Estimates for ideal, clean interfaces

crystal, theory, remark, work of separation [J/m²]
body-centered cubic Mo(110)/tetragonal CuBSe2(110), ML-predicted r²SCAN+rVV10, this method failed a lab check: work of separation, 2.5
cubic PbTe(111)/monoclinic BiSe2(10-1), ML-predicted r²SCAN+rVV10, -, 0.5
orthorhombic NbB(010)/cubic LaNi2(100), ML-predicted r²SCAN+rVV10, -, 3.7
I-42d AgInS2(101) on F-43m ScNiBi(110), ML-predicted r²SCAN+rVV10, -, 1.5
hexagonal CdS(10-10)/wurtz-stannite AgCd2GaS4(010), ML-predicted r²SCAN+rVV10, -, 1.1
La(001)/MgAl2O4(001), ML-predicted r²SCAN+rVV10, this method failed a lab check: a work of adhesion's change between two substrates, 0.7
cubic CoSi(100)/rhombohedral LiPb(10-11), ML-predicted r²SCAN+rVV10, -, 1.7
P42/mnm Ti2N(210) on Fm-3m K2Se(110), ML-predicted r²SCAN+rVV10, this method failed a lab check: work of separation, 1.1
α-Co2Si(001)/t-ZrO2(101), ML-predicted r²SCAN+rVV10, this method failed a lab check: work of separation, 1.3
rutile-type IrO2(100)/cubic Xe(100), ML-predicted r²SCAN+rVV10, this method failed a lab check: work of separation, 0.3
Os(0001)/TaB(111), ML-predicted r²SCAN+rVV10, "this method has passed no lab check, and failed one on pairs that react", 5.4
CsCl-type VTc(100)/rhombohedral RbErS2(10-14), ML-predicted r²SCAN+rVV10, this method failed a lab check: work of separation, 1.5
Pm-3m UO3(110) on I-42d CuInSe2(103), ML-predicted r²SCAN+rVV10, -, 0.7
cubic Cu3VS4(110)/cubic Si(110), ML-predicted r²SCAN+rVV10, -, 1.2
face-centered cubic Al(110)/hexagonal Cr2AlC(0001), ML-predicted r²SCAN+rVV10, -, 4.3
rhombohedral B6As(10-11)/NaCl-type NaI(100), ML-predicted r²SCAN+rVV10, -, 0.4
monoclinic Pt3Si(11-1)/L12 NbRh3(110), ML-predicted r²SCAN+rVV10, -, 4.4
I41/amd HfSiO4(101) on P-4m2 CdZnTe2(100) [zincblende (110)], ML-predicted r²SCAN+rVV10, -, 0.5
cubic Cu3Au(100)/FeB-type ZrGe(110), ML-predicted r²SCAN+rVV10, -, 2.9
P4/mmm FePt(100) on R-3m RbDyO2(10-11), ML-predicted r²SCAN+rVV10, this method failed a lab check: work of separation, 0.6
P63/mmc GaS(0001) on Fd-3m Ge(111), ML-predicted r²SCAN+rVV10, -, 0.3
tetragonal Cr5B3(112)/rhombohedral CaCN2(11-20), ML-predicted r²SCAN+rVV10, this method failed a lab check: work of separation, 1.4
hexagonal Zr5Al3C(0001)/hexagonal CdSe(0001)A, ML-predicted r²SCAN+rVV10, this method failed a lab check: work of separation, 2
tetragonal LaOF(101)/orthorhombic SrSi6N8(010), ML-predicted r²SCAN+rVV10, -, 1.9